Surrogate-model predictions

P-6m2 MoP(10-11) on C2/m TiO(201) | surrogate r2SCAN+rVV10 | separation work: 2.8 J/m²
I4$_1$/a SrWO$_4$(101) covered by Pnnm NiSb$_2$(010) | surrogate r2SCAN+rVV10 (remark: this method failed a lab check: work of separation) | separation work: 0.4 J/m²
Fm-3m Rh(110) on Pbcn W2C(010) | surrogate r2SCAN+rVV10 | separation work: 5.2 J/m²
Fm$\bar{3}$m LiI(110) covered by Cmcm ScGe$_2$(021) | surrogate r2SCAN+rVV10 (remark: this method failed a lab check: work of separation) | separation work: 0.5 J/m²
C2/c ZnSiO$_3$(100) covered by P6$_3$/mmc Ru(0001) | surrogate r2SCAN+rVV10 (remark: this method failed a lab check: work of separation) | separation work: 1.4 J/m²
F$\bar{4}$3m YNiBi(110) covered by Pm$\bar{3}$m YAg(111) | surrogate r2SCAN+rVV10 (remark: this method failed a lab check: work of separation) | separation work: 2 J/m²
Im$\bar{3}$m Fe(100) covered by Cmcm NbB(001) | surrogate r2SCAN+rVV10 | separation work: 4.1 J/m²
P6$_3$/mmc K$_3$P(10$\bar{1}$0) covered by Pmmn RuB$_2$(110) | surrogate r2SCAN+rVV10 (remark: this method failed a lab check: work of separation) | separation work: 0.9 J/m²
Fddd RuAl$_2$(101) covered by Ibam Ti$_6$Ge$_5$(010) | surrogate r2SCAN+rVV10 (remark: this method failed a lab check: work of separation) | separation work: 3.1 J/m²
P$\bar{3}$m1 SrZn$_2$As$_2$(10$\bar{1}$1) covered by P6$_3$/mmc Cr$_2$AlC(10$\bar{1}$0) | surrogate r2SCAN+rVV10 (remark: this method failed a lab check: work of separation) | separation work: 1 J/m²
R$\bar{3}$m Ca$_2$AsI(10$\bar{1}$4) covered by Fm$\bar{3}$m Co$_2$FeAl(100) | surrogate r2SCAN+rVV10 (remark: this method failed a lab check: work of separation) | separation work: 1.6 J/m²
Fm$\bar{3}$m Cu(100) covered by Pa$\bar{3}$ PdSb$_2$(110) | surrogate r2SCAN+rVV10 | separation work: 2.3 J/m²
Fm$\bar{3}$m CaF$_2$(111) covered by C2/m Zn$_2$V$_2$O$_7$(110) | surrogate r2SCAN+rVV10 | separation work: 0.7 J/m²
Pmmn Cu$_3$Al(021) covered by Im$\bar{3}$m W(110) | surrogate r2SCAN+rVV10 | separation work: 4 J/m²
Pbam Y$_4$C$_5$(100) covered by P4/mmm NbIr(100) | surrogate r2SCAN+rVV10 | separation work: 3 J/m²
P6$_3$/mmc PtSb(10$\bar{1}$0) covered by I4/m Ti$_5$Se$_4$(100) | surrogate r2SCAN+rVV10 | separation work: 0.6 J/m²
Cmce Ba$_5$Sb$_4$(100) covered by Fm$\bar{3}$m TaN(100) | surrogate r2SCAN+rVV10 (remark: this method failed a lab check: work of separation) | separation work: 1.2 J/m²
P6$_3$/mmc NbSe$_2$(0001) covered by Pnma PdGe(011) | surrogate r2SCAN+rVV10 | separation work: 1 J/m²
P$\bar{3}$m1 Pr$_2$O$_3$(0001) covered by Cmcm TiSi$_2$(021) | surrogate r2SCAN+rVV10 (remark: this method failed a lab check: work of separation) | separation work: 1.2 J/m²
R$\bar{3}$m RbHoSe$_2$(10$\bar{1}$4) covered by P4/mbm Mo$_3$B$_2$(100) | surrogate r2SCAN+rVV10 (remark: this method failed a lab check: work of separation) | separation work: 1.4 J/m²
Fm$\bar{3}$m Ir(111) covered by Cmcm Fe$_3$Al$_2$Si$_4$(010) | surrogate r2SCAN+rVV10 | separation work: 4.4 J/m²
Im-3m Na(110) on Fm-3m TiN(100) | surrogate r2SCAN+rVV10 | separation work: 0.5 J/m²
F$\bar{4}$3m VFeSb(110) covered by R$\bar{3}$m KDyS$_2$(10$\bar{1}$4) | surrogate r2SCAN+rVV10 | separation work: 1 J/m²
Pb(001) on TaB(101) (CrB structure) | surrogate r2SCAN+rVV10 (remark: this method has passed no lab check, and failed one on pairs that react) | ideal work of separation (W$_{sep}$): 1.9 J/m²